Within ML-r2SCAN meta-GGA, monoclinic NiPtWO6 (space group Pc) (T/K = 300) is found to have a four phonon percent of heat carrying phonons scattering of 3.40.
Within ML-HSE06 hybrid DFT, Fe on La's site in La2Si2O7 (space group P-1) (remark: further charges may be stable) is found to have a transition level below conduction band (+1/0) of 5.76 eV.